Task: estimate the ML-r2SCAN result for a-SrAlZrTiOx (Sr:Al:Zr:Ti = 54:31:8:7) (remark: a learned potential made the glass).
Answer: static dielectric constant 12.5